Machine-learning estimates, not calculations

{"compound": "Ti4O5 (101)/PbSe (110)", "method": "ML-predicted r2SCAN+rVV10", "remark": "this method failed a lab check: work of separation", "work of separation [J/m²]": 1.66}
{"compound": "Fe2B (101)/monoclinic HfO2 (10-1)", "method": "ML-predicted r2SCAN+rVV10", "remark": "this method failed a lab check: work of separation", "work of separation [J/m²]": 1.84}
{"compound": "CuAl2 (101)/Ca4Bi2O (001)", "method": "ML-predicted r2SCAN+rVV10", "remark": "this method failed a lab check: work of separation", "work of separation [J/m²]": 0.97}
{"compound": "Cu2SnTe3 (010)/cubic CdS (100)", "method": "ML-predicted r2SCAN+rVV10", "remark": "this method failed a lab check: work of separation", "work of separation [J/m²]": 0.73}
{"compound": "MnPt (101)/Ti3AlC2 (0001)", "method": "ML-predicted r2SCAN+rVV10", "work of separation [J/m²]": 4.25}
{"compound": "HgIn (10-14)/Er (10-10)", "method": "ML-predicted r2SCAN+rVV10", "work of separation [J/m²]": 2.52}
{"compound": "Ti2GaN (10-11)/InTe (100)", "method": "ML-predicted r2SCAN+rVV10", "work of separation [J/m²]": 1.54}
{"compound": "Hf5Al3N (10-10)/HoAuSn (110)", "method": "ML-predicted r2SCAN+rVV10", "remark": "this method failed a lab check: work of separation", "work of separation [J/m²]": 2.68}
{"compound": "Nb3Au (110)/YH2 (110)", "method": "ML-predicted r2SCAN+rVV10", "work of separation [J/m²]": 2.5}
{"compound": "Pd7Se4 (010)/Ni3Si (100)", "method": "ML-predicted r2SCAN+rVV10", "work of separation [J/m²]": 3.21}
{"compound": "Pb (111)/V-ended SrVO3 (001) stack", "method": "ML-predicted r2SCAN+rVV10", "remark": "this method has passed no lab check, and failed one on pairs that react", "work of separation [J/m²]": 0.66}
{"compound": "K (110)/Cu2SnTe3 (101)", "method": "ML-predicted r2SCAN+rVV10", "work of separation [J/m²]": 0.88}
{"compound": "C2/m MgV2O6(001) on P42/mnm GeO2(101)", "method": "ML-predicted r2SCAN+rVV10", "work of separation [J/m²]": 1.52}
{"compound": "Sr (111)/V2O5 (001) stack", "method": "ML-predicted r2SCAN+rVV10", "remark": "this method failed a lab check: a work of adhesion's change between two substrates", "work of separation [J/m²]": 3.15}
{"compound": "BP (100)/ThNiSn (100)", "method": "ML-predicted r2SCAN+rVV10", "work of separation [J/m²]": 2.85}
{"compound": "Ce (001)/Mo2N (101) stack", "method": "ML-predicted r2SCAN+rVV10", "remark": "this method has passed no lab check, and failed one on pairs that react", "work of separation [J/m²]": 3.84}
{"compound": "MgO (100)/ScF3 (110)", "method": "ML-predicted r2SCAN+rVV10", "work of separation [J/m²]": 0.47}
{"compound": "P42/mnm RuO2(100) on R-3m La2GeI2(0001)", "method": "ML-predicted r2SCAN+rVV10", "remark": "this method failed a lab check: work of separation", "work of separation [J/m²]": 0.28}
{"compound": "MgI2 (0001)/LiI (100)", "method": "ML-predicted r2SCAN+rVV10", "work of separation [J/m²]": 0.16}
{"compound": "I4/mmm Y2BiO2(103) on I41/amd Mo2N(100)", "method": "ML-predicted r2SCAN+rVV10", "work of separation [J/m²]": 1.92}
{"compound": "Lu (0001)/BaNbO3 (111)", "method": "ML-predicted r2SCAN+rVV10", "work of separation [J/m²]": 2.77}
{"compound": "Im-3m Cr(100) on Fm-3m PbTe(100)", "method": "ML-predicted r2SCAN+rVV10", "remark": "this method failed a lab check: work of separation", "work of separation [J/m²]": 1.55}
{"compound": "V3Ge (110)/Ge (110)", "method": "ML-predicted r2SCAN+rVV10", "remark": "this method failed a lab check: work of separation", "work of separation [J/m²]": 4.21}
{"compound": "P42/mnm V8N(110) on F-43m CuBr(110)", "method": "ML-predicted r2SCAN+rVV10", "remark": "this method failed a lab check: work of separation", "work of separation [J/m²]": 2.24}